Estimated by a model fitted to DFT

When P63/mmc La(0001) on I4/mmm Gd2BiO2(001) is calculated with surrogate r2SCAN+rVV10, the work of separation per unit area is 2.55 J m⁻². We ran surrogate r2SCAN+rVV10 on Cu2SnTe3(121) on a rhombohedral GeTe(11-20) substrate (remark: this method failed a lab check: work of separation) and found that its work of separation per unit area is 0.52 J m⁻². When WO3(001) on a Cu3VSe4(100) substrate is calculated with surrogate r2SCAN+rVV10, the work of separation per unit area is 0.53 J m⁻². When ScN(100) on a CaHBr(001) substrate is calculated with surrogate r2SCAN+rVV10, the work of separation per unit area is 0.3 J m⁻². When NbGa3(101) on a Ta(110) substrate is calculated with surrogate r2SCAN+rVV10, the work of separation per unit area is 3.93 J m⁻². When CoSn(0001) on a LuMg(100) substrate is calculated with surrogate r2SCAN+rVV10, the work of separation per unit area is 3.54 J m⁻². We ran surrogate r2SCAN+rVV10 on BiCuS2(001) on a MgSiAs2(001) substrate and found that its work of separation per unit area is 0.76 J m⁻². When YB4(110) on a ThOTe(001) substrate is calculated with surrogate r2SCAN+rVV10 (remark: this method failed a lab check: work of separation), the work of separation per unit area is 1.01 J m⁻².